Crystal & Symmetry & Theory & Shear modulus μ [GPa] \\
\hline
Ba3ThSe7 & Imm2 & ML-r²SCAN+rVV10 & 20.2 \\
Sr4SeS3 & I-42m & ML-r²SCAN+rVV10 & 21.4 \\
ScZrTi & P4/nmm & ML-r2SCAN meta-GGA & 36.5 \\
ScGeSbO6 & P42nm & ML-r2SCAN meta-GGA & 113 \\
Cs2Al2V3Te3S11 & Cc & ML-r²SCAN+rVV10 & 9.0 \\
K3HTe2O8 & P-1 & ML-r2SCAN meta-GGA & 13.2 \\
Mg5Al6Ga4Te5Se15 & P-4 & ML-r²SCAN+rVV10 & 20.4 \\
MoCr2C & Pnma & ML-r2SCAN meta-GGA & 142 \\
CsTa7Ga28Co28 & P4/mmm & ML-r2SCAN meta-GGA & 52 \\
InMg2Sb2 & I4/mmm & ML-DFT (PBEsol) & 10.9 \\
Hf2NiSi3 & Fmmm & ML-r2SCAN meta-GGA & 98 \\
Hf2NiRh & Fm-3m & ML-r2SCAN meta-GGA & 35.1 \\
Ba4MoIn3 & Pmm2 & ML-r2SCAN meta-GGA & 10.9 \\
Ru2GaIrSi & I4mm & ML-r2SCAN meta-GGA & 118 \\
Zn4CoAs2Se8 & P-1 & ML-r²SCAN+rVV10 & 19.5 \\
Ra2VMnSi2O10 & P-1 & ML-r2SCAN meta-GGA & 35.6 \\